Surrogate-model predictions (not calculations)

We ran ML-DFT (r2SCAN) on BaGeB₂Se₆ (P1, #1) and found that its static dielectric constant ε_0 is 12.

We ran ML-r2SCAN, with HSE06's ε∞ on Th₂RaBaB₄O₁₂ (P1, #1) and found that its static dielectric constant ε_0 is 14.

We ran ML-r2SCANh on Mg₂Ti₃O₈ (magnesium titanium oxide) (C2/m, #12) and found that its static dielectric constant ε_0 is 43.

When Sr2P2S6 (P21/c) is calculated with ML-HSEsol, the static dielectric constant ε_0 is 8.

When Tl₂Pd₃PtS₆ (thallium palladium platinum sulfide) (P-3m1, #164) is calculated with ML-r2SCANh, the static dielectric constant ε_0 is 17.

We ran ML-HSE06+D3 on BeGa₂SnAs₄ (beryllium gallium tin arsenide) (I-42m, #121) and found that its static dielectric constant ε_0 is 13.

When La₄Ag₄O₄Se₃Cr (Fdd2, #43) is calculated with ML-DFT (r2SCAN), the static dielectric constant ε_0 is 24.

When BaSiTeO₆ (P312, #149) is calculated with ML-DFT (r2SCAN), the static dielectric constant ε_0 is 9.